Properties predicted by machine learning for materials that may not exist (not simulated directly).

crystal & space group & theory & D$_{calc}$ [g/cm³] \\
\hline
FeCuAl & Pbcm & ML-r2SCAN & 6.55 \\
NiBiTe & Pmn2$_1$, orthorhombic & ML-r2SCAN & 9.5 \\